Estimates for ideal, clean interfaces

a Ce(001)/corundum-structured Al2O3(01−12) stack was studied in ML-predicted r2SCAN+rVV10 (remark: this method failed a lab check: a work of adhesion's change between two substrates), where its work of separation (WoS) equals 1.77 J/m2.
TmOI(001) covered by Cs2S(100) was studied in ML-predicted r2SCAN+rVV10, where its work of interfacial separation equals 0.25 J/m2.